These calculated values have been blurred a little, so none is exact.

Applied to a tungsten–nitrogen defect pair (W_Hf–N_O) in HZO (HfZrO4) (#7, alloy in an ordered configuration) (remark: N_O–W_Hf(+5) may not be converged; a level of N_O–W_Hf may be missing), approximate PBE0 gives the metastable (6+/5+) charge transition level above the VBM as about 1.43 eV.
Note that the approximate r2SCAN metastable (5-/6-) charge transition level above the VBM for a germanium–carbon defect pair (Ge_Al–C_Al) in sapphire (alumina) (remark: C_Al–Ge_Al(-6) has rearranged away from the named sites; some electrons of C_Al–Ge_Al(-6) may be the host's own; C_Al–Ge_Al(-6) may not be converged) is 6.45 eV.
The metastable (2+/+) charge transition level above the VBM for C on N's site next to a vacancy of N in β-Si3N4 (P63/m), according to approximate r2SCAN, is about 0.00 eV.
Using approximate HSE06, we find that the metastable (0/-) charge transition level above the VBM for a fluorine–aluminum defect pair (F_O–Al_Si) in sinoite (disilicon dinitride oxide) is 5.96 eV.
Modelling an yttrium–germanium defect pair (Y_La–Ge_La) in hexagonal lanthanum oxide (#164) (remark: the host may rearrange around Ge_La–Y_La(-3)) with approximate HSE06, one finds that the metastable (2-/3-) charge transition level above the VBM is 3.57 eV.
Evaluating the metastable (0/-) charge transition level above the VBM for a strontium dopant on a zirconium site in monoclinic zirconia (#14) (remark: the host may rearrange around Sr_Zr(0)) with approximate r2SCAN gives 0.40 eV.
The metastable (+/0) charge transition level above the VBM that approximate HSE06 assigns to a gallium–chlorine defect pair (Ga_Cd–Cl_Te) in sphalerite-type cadmium telluride is 0.81 eV.
Note on a magnesium–carbon defect pair (Mg_B–C_B) in h-boron nitride (#194) (remark: C_B–Mg_B(-2) has rearranged away from the named sites): metastable (-/2-) charge transition level above the VBM with approximate r2SCAN is about 4.1 eV.
Question: For a vacancy–nitrogen defect pair (Va_O–N_O) in rock-salt magnesium oxide (remark: N_O–v_O(+5) may not be converged), what is the metastable (5+/4+) charge transition level above the VBM in approximate HSE06? Answer: -0.06 eV.
Approximate r2SCAN predicts the metastable (+/0) charge transition level above the VBM for N on O's site next to interstitial H in monoclinic ZrO2 (P21/c) to be about 0.92 eV.
Evaluating the metastable (2+/+) charge transition level above the VBM for a tellurium–oxygen defect pair (Te_As–O_As) in zinc-blende aluminum arsenide with approximate HSE06 gives about 0.92 eV.
Next is a vacancy–vacancy defect pair (Va_O–Va_Hf) in ferroelectric orthorhombic hafnium oxide (remark: v_Hf–v_O(-4) may not be converged), where approximate r2SCAN puts the metastable (4-/5-) charge transition level above the VBM at 5.0 eV.
The approximate HSE06 number for the metastable (-/2-) charge transition level above the VBM of a carbon dopant on an oxygen site in monoclinic zirconia is about 3.08 eV.
Approximate HSE06 metastable (+/0) charge transition level above the VBM for a phosphorus–phosphorus defect pair (P_Si–P_Si) in hafnon (hafnium silicate): 4.58 eV.
The approximate r2SCAN data give the metastable (0/-) charge transition level above the VBM for a germanium–germanium defect pair (Ge_Si–Ge_Si) in α-quartz silica (#154) as about 5.88 eV.
The predicted metastable (+/0) charge transition level above the VBM for C on Al's site next to a vacancy of O in alpha-Al2O3 (R-3c) (remark: C_Al–v_O can rearrange into a lower defect), using approximate HSE06, is 4.7 eV.
Our approximate r2SCAN estimate of the metastable (+/0) charge transition level above the VBM for a niobium–carbon defect pair (Nb_Hf–C_O) in monoclinic hafnium oxide is 1.52 eV.
The approximate HSE06 prediction for the metastable (3+/2+) charge transition level above the VBM of a nitrogen dopant on an oxygen site in IGZO (InGaZnO4) (#10, alloy in an ordered configuration) is 0.9 eV.
